Machine-learning estimates, not calculations

Compound	Theory	Remark	Interfacial work of separation [J/m^2]
HfZrO4(101) (P-1) [baddeleyite (-101)]/InPO4(010) (Cmcm)	ML-predicted r2SCAN+rVV10	-	1.91
FePt(100) (P4/mmm)/Ag(111) (Fm-3m)	ML-predicted r2SCAN+rVV10	-	2.58
Pt(001)/corundum-structured In2O3(01−12)	ML-predicted r2SCAN+rVV10	this method failed a lab check: a work of adhesion's change between two substrates	2.15
Pt(111)/MoSi2(101)	ML-predicted r2SCAN+rVV10	this method has passed no lab check, and failed one on pairs that react	4.53
P4/mmm Ba2Nb5O9(001) on F-43m CdSe(100)	ML-predicted r2SCAN+rVV10	this method failed a lab check: work of separation	1.12
Ca(111) (Fm-3m)/TaN(100) (Fm-3m)	ML-predicted r2SCAN+rVV10	-	1.46
NaYS2(10-14) (R-3m)/IrP3(100) (Im-3)	ML-predicted r2SCAN+rVV10	-	0.71
FeB(210) (Pnma)/W(110) (Im-3m)	ML-predicted r2SCAN+rVV10	-	4.68
La2GeI2(0001) (R-3m)/MgH2(101) (P4_2/mnm)	ML-predicted r2SCAN+rVV10	-	0.17
TaB(001) (Cmcm)/La2O3(0001) (P-3m1)	ML-predicted r2SCAN+rVV10	this method failed a lab check: work of separation	1.85
TiNiSn(110) (F-43m)/Sr3GeO(100) (Pnma)	ML-predicted r2SCAN+rVV10	-	1.52
KO(110) (Cmce)/Mg2Sn(110) (Fm-3m)	ML-predicted r2SCAN+rVV10	-	1.08
Hf(0001)/Ta2O5(111)	ML-predicted r2SCAN+rVV10	this method failed a lab check: a work of adhesion's change between two substrates	2.77
V2AlC(0001) (P6_3/mmc)/CoGa(110) (Pm-3m)	ML-predicted r2SCAN+rVV10	-	4.75
Pm-3m SrMg(100) on P4/nmm TmOI(001)	ML-predicted r2SCAN+rVV10	this method failed a lab check: work of separation	0.77
NbAs(001) (I4_1md)/NiTiO3(10-11) (R-3)	ML-predicted r2SCAN+rVV10	this method failed a lab check: work of separation	2.45
ZrC(100) (Fm-3m)/Cu3Al(001) (Pmmn)	ML-predicted r2SCAN+rVV10	-	2.07
NbP(101) (I4_1md)/MoSi2(001) (I4/mmm)	ML-predicted r2SCAN+rVV10	-	3
Sm(0001) (P6_3/mmc)/Hf2Ge(101) (I4/mcm)	ML-predicted r2SCAN+rVV10	-	2.63
VRh3(100) (Pm-3m)/NaInS2(10-14) (R-3m)	ML-predicted r2SCAN+rVV10	this method failed a lab check: work of separation	2.22
Pd(001)/Li2CO3(001)	ML-predicted r2SCAN+rVV10	this method failed a lab check: a work of adhesion's change between two substrates	0.55
Ba3In2O6(001) (I4/mmm)/CaMg2N2(0001) (P-3m1)	ML-predicted r2SCAN+rVV10	-	1.01
P212121 ZnO2H2(001) on Fm-3m HfO2(110)	ML-predicted r2SCAN+rVV10	-	1.73
Pt(111) (Fm-3m)/W5Si3(100) (I4/mcm)	ML-predicted r2SCAN+rVV10	-	4.29
CuBr(110) (F-43m)/CaF2(110) (Fm-3m)	ML-predicted r2SCAN+rVV10	-	0.33
HoHg(100) (Pm-3m)/Cu2HgGeS4(110) (I-42m)	ML-predicted r2SCAN+rVV10	this method failed a lab check: work of separation	3.35
Zn(0001)/Al-terminated Ti2AlN(0001)	ML-predicted r2SCAN+rVV10	this method has passed no lab check, and failed one on pairs that react	1.56
BaNb7O9(001) (P4/mmm)/Sr2Si(001) (Pnma)	ML-predicted r2SCAN+rVV10	this method failed a lab check: work of separation	1.81
PtGe2(110) (Pnnm)/BaNb4O6(001) (P4/mmm)	ML-predicted r2SCAN+rVV10	-	0.93
TaSb2(20-1) (C2/m)/B2O3(01-11) (P3_121)	ML-predicted r2SCAN+rVV10	this method failed a lab check: work of separation	0.22
TmAu(110) (Pm-3m)/B(10-11) (R-3m)	ML-predicted r2SCAN+rVV10	this method failed a lab check: work of separation	3.22
WS2(0001) (P6_3/mmc)/TlInTe2(100) (I4/mcm)	ML-predicted r2SCAN+rVV10	-	0.2